ML-r²SCAN predicts that a (1 1 2)-oriented Tc$_{3}$In surface (#139) has a work function φ of 4.61 eV.